# Machine-learning estimates for materials that may not exist

Crystal; Space group; System; Method; Remark; Result
Ra2TiCu6OsO9; Fm-3m, cubic; -; ML-r2SCAN meta-GGA; -; E_form -1.53 eV per atom
Ca3In(BO3)3; Cc, monoclinic; -; ML-r2SCAN meta-GGA; without LO-TO splitting; top zone-centre optical mode 1360 cm⁻¹
PbHfO3–NaSbO3 heterointerface, coherently strained to (001)-oriented KNbO3; -; -; an ML model of a dielectric-dependent hybrid + spin-orbit coupling; this method failed a lab check; VBM of PbHfO3 relative to NaSbO3 1.35 eV
Gd2SbO5C(103) slab; I4_1md, tetragonal; -; ML-r2SCAN meta-GGA; -; surface formation energy 0.53 J/m2
Cu3Mg16O19(001) slab; P1, triclinic; from the bulk band edges; ML-HSE06 hybrid DFT; -; ionization energy 5.36 eV
CaTiO3(010)/SrO(100); -; -; ML-r2SCAN+rVV10 with HSE06 band edges; -; VBM of CaTiO3 relative to SrO 0.11 eV
Sr2Sn(001)/Sn(100) junction, lattice match 3; -; -; ML-r2SCAN+rVV10; this method failed a lab check; interface separation energy 1.19 J/m2
K2PbZrTe4; P2/m, monoclinic; -; ML-r2SCAN meta-GGA; -; bulk elastic modulus 27.8 GPa
Gd3ScO6; Ia-3, cubic; -; ML-HSE06 hybrid DFT; -; E_form -3.58 eV per atom
Mo(110) contact on SnO(001); -; -; ML-r2SCAN+rVV10 with HSE06 band edges; this method failed a lab check; φBn -0.09 eV
Ba3Ca2O5; P-62m; -; ML-r2SCAN meta-GGA; -; optical permittivity ε_opt 3.88
Rh40Ir19Si21; P4/mmm, tetragonal; -; ML-r2SCAN meta-GGA; -; E_form -0.58 eV per atom
LaSn6Ru3RhTe6; R-3, rhombohedral; -; ML-r2SCAN meta-GGA; -; mean κ_lat at room temperature with no phonon–isotope scattering (r2SCAN phonon BTE) 0.88 W m⁻¹ K⁻¹
RbGeTe2; P2/m; -; ML-r2SCAN meta-GGA; -; modulus of rigidity 7.1 GPa
Ga6SiGeAs8; I-42m; -; ML-r2SCAN+rVV10, from the Fermi surface; -; average plasma frequency ωp 1.66 eV
Mg2Zn4Te2Mo3Se8S2; C2/c, monoclinic; T = 300 K; ML-r2SCAN+rVV10; -; lattice thermal conductivity without isotope scattering 6.3 W m⁻¹ K⁻¹
CsRbEu2Bi2; P4mm, tetragonal; Ba_{Cs}; ML-r2SCAN+rVV10 with HSE06 band edges; further charges may be stable; (1+/0) level relative to the valence band maximum 1.32 eV
amorphous Ta62Se38 oxynitride with 12% N; -; -; an ML model of a learned potential; -; mass density (ρ) 5.64 g/cm^3
Zr4TiC2N3(201) slab; C2/m, monoclinic; -; ML-r2SCAN meta-GGA; -; vacuum work function 2.69 eV
zinc indium selenide (ZnIn2Se4); I-4, tetragonal; -; ML-DD-RSH-CAM; -; predicted band-gap energy 2.30 eV
LuCuThS4; P4_122, tetragonal; -; ML-HSE06 hybrid DFT; -; predicted band-gap energy 2.21 eV
CeSi3TeMo6O25; P-3m1, trigonal; -; ML-HSE06 hybrid DFT; -; predicted band-gap energy 0.71 eV
Fe–Cu–Ta amorphous alloy (76 at.% Fe, 16 at.% Cu and 8 at.% Ta); -; -; ML-r2SCAN meta-GGA; a learned potential made the glass; mass density (ρ) 8.94 g/cm^3
Ca2HfSnSe2S3; Pmc21; -; ML-r2SCAN and r2SCAN+rVV10; -; total (electronic + ionic) dielectric constant 38.4
P4mm PbTiO3(100) on Pm-3m KZnF3(100); -; -; ML-r2SCAN+rVV10; this method failed a lab check; interface separation energy 1.89 J/m2
Pd5Si2F2(001) slab; P2_1, monoclinic; -; ML-RPBE; -; energy of adsorption of CO (GGA-RPBE) -0.60 eV
Lu5Si3 contact to CdSe(0001); -; -; ML-r2SCAN meta-GGA; -; interfacial energy per unit area (γ_int) -1.42 J/m2
Ag2ZnGeTe4; I-4, tetragonal; temperature: 300; ML-r2SCAN+rVV10; -; mean κ_lat at room temperature with no phonon–isotope scattering (r2SCAN phonon BTE) 1.22 W m⁻¹ K⁻¹
ZrS(001)/YCu5(0001) junction; -; -; ML-r2SCAN+rVV10; this method failed a lab check; interface separation energy 1.60 J/m2
BaMgS2; I-42d; Ba vacancy, in the growth that favours it most; ML-r2SCAN with HSE06 band edges; further charges may be stable; formation energy ΔEf with the Fermi level at the center of the bandgap 0.79 eV
Sc4N5(100) slab; I4/m, tetragonal; -; ML-r2SCAN meta-GGA; -; surface formation energy 1.14 J/m2
a-GaSiOx (Ga:Si = 63:37); -; -; ML-r2SCAN meta-GGA; a learned potential made the glass; formation energy -2.54 eV per atom